Machine-learning estimates, not calculations

surrogate r2SCAN+rVV10 predicts that perovskite CaSnO₃ (010) covered by CsCl (100) has a W_sep of 0.7 J/m2.
surrogate r2SCAN+rVV10 predicts that MgB₂ (10-11) covered by Au (100) has a W_sep of 2.4 J/m2.